Estimated by a model fitted to DFT

Compound; Functional; Remark; Work of separation [J/m²]
HfSi2(021) with a Hf5Si3(10-10) overlayer; estimated r²SCAN+rVV10; -; 3.43
Sb2Te3(0001) with an AlP(110) overlayer; estimated r²SCAN+rVV10; -; 0.27
Ga2Se3(010) with a Pt2B(0001) overlayer; estimated r²SCAN+rVV10; this method failed a lab check: work of separation; 1.67
TlAlF4(001) with a Cd(0001) overlayer; estimated r²SCAN+rVV10; this method failed a lab check: work of separation; 0.24
P63/mmc Tl(0001) on Fm-3m Pd(111); estimated r²SCAN+rVV10; -; 2.65
ScPdSb(110) with a CoSi(110) overlayer; estimated r²SCAN+rVV10; this method failed a lab check: work of separation; 2.82
La3TaO7(001) with a CoPt(100) overlayer; estimated r²SCAN+rVV10; this method failed a lab check: work of separation; 2.35
Au(111) with a MgAu(111) overlayer; estimated r²SCAN+rVV10; -; 2.18
Bi(0001) coating on FeB-type TiB(210); estimated r²SCAN+rVV10; this method has passed no lab check, and failed one on pairs that react; 1.34
RuO2(100) with a Ni2Si(001) overlayer; estimated r²SCAN+rVV10; -; 2.89
Os(0001) coating on rutile-type SnO2(100); estimated r²SCAN+rVV10; this method failed a lab check: a work of adhesion's change between two substrates; 1.87
Co2FeAl(111) with a Pa(101) overlayer; estimated r²SCAN+rVV10; -; 5.8
tetragonal GeO2(100) with a TaSb2(20-1) overlayer; estimated r²SCAN+rVV10; this method failed a lab check: work of separation; 0.29
Au(001) on NaTaO3(010) (orthorhombic perovskite structure); estimated r²SCAN+rVV10; this method failed a lab check: a work of adhesion's change between two substrates; 0.62
InVO4(010) with a Hf2Ge(101) overlayer; estimated r²SCAN+rVV10; this method failed a lab check: work of separation; 2.23
AgGaSe2(110) with a Cs2S(001) overlayer; estimated r²SCAN+rVV10; -; 0.43
YAlO3(100) with a Pb(100) overlayer; estimated r²SCAN+rVV10; this method failed a lab check: work of separation; 0.62
Fe2O3(01-12) with a Ta6S(10-1) overlayer; estimated r²SCAN+rVV10; this method failed a lab check: work of separation; 2.96
Tl(0001) on TiO2(001) (brookite structure); estimated r²SCAN+rVV10; this method failed a lab check: a work of adhesion's change between two substrates; 0.5
c-BN(110) with a FeP2(001) overlayer; estimated r²SCAN+rVV10; -; 1.23
Ag(110) with a NiSb(10-10) overlayer; estimated r²SCAN+rVV10; -; 1.74
In(110) with a NbP(101) overlayer; estimated r²SCAN+rVV10; -; 2.02
OsAs2(010) with a Ru(0001) overlayer; estimated r²SCAN+rVV10; this method failed a lab check: work of separation; 3.22
CsCuO(100) with an YSb(100) overlayer; estimated r²SCAN+rVV10; this method failed a lab check: work of separation; 0.93